Estimates, from a fitted model

Columns: ML-estimated band gap [eV]; ML-estimated ε_0; ML-estimated melting temperature T_m [K]; ML-estimated thermal conductivity λ [W/(m K)]; ML-estimated Debye temperature [K]
EuIr3.6Pt0.4In2Ge4, 0.29, 30, 1573, 2.51, 270
Rb6Ca3AlP2Sb3, 1.3, 12, 1116, 0.72, 180
Rb2CuI2Br2, 1.5, 6.5, 641, 0.59, 110
monoclinic La0.4Nd1.6CoIrO6 (P21/c), 0.32, 18, 1766, 2.43, 350
yttrium gallium oxide (Y6Ga4O15), 5.0, 12, 2203, 6.7, 500
LaCuS0.14Se0.86O, 2.8, 18, 1725, 2.05, 290
Al(IO3)3, 4.3, 10, 755, 1.58, 280
MnBr5O14, 2.5, 7.9, 480, 1.81, 240
lithium lutetium scandium fluoride (LiLu0.4Sc0.6F4), 9.6, 7.4, 1101, 3.99, 420
LiTa3(BiS3)4, 1.1, 65, 1258, 0.82, 210
ZnSi0.97Ge0.03As2, 1.8, 12, 1332, 11.9, 350
copper indium aluminum selenide (CuIn0.7Al0.3Se2), 1.3, 11, 1267, 2.44, 230
GaSeBrO3, 4.2, 7.5, 752, 1.66, 230
Mg3N1.96In0.04, 2.9, 10, 1963, 8.7, 710
GaAgGeTe4, 0.9, 14, 866, 1.06, 180
yttrium scandium silver selenide (Y0.95Sc0.05AgSe2), 1.8, 15, 1384, 0.75, 220